Machine-learning estimates, not calculations

compound & functional & remark & work of separation W_sep [J/m^2] \\
\hline
orthorhombic Cr3C2(101) deposited on rhombohedral MoS2(0001) & surrogate r2SCAN+rVV10 & this method failed a lab check: work of separation & 1.1 \\
tetragonal Mo2N(001) deposited on D03 LaMg3(110) & surrogate r2SCAN+rVV10 & - & 2.6 \\
cubic NiMnSb(100) deposited on tetragonal WSi2(001) & surrogate r2SCAN+rVV10 & - & 3.3 \\
Immm Nb3B4(001) on P-4m2 HgCdTe2(001) [zincblende (100)] & surrogate r2SCAN+rVV10 & this method failed a lab check: work of separation & 2.2 \\